Within ML-r²SCAN, rhombohedral Mg3InCoIr2Au in #160 is found to have a hydrostatic bulk modulus of 126 GPa.
Within ML-r2SCAN+rVV10, cubic ordered Hg0.25Cd0.75Te in #215 is found to have a hydrostatic bulk modulus of 44 GPa.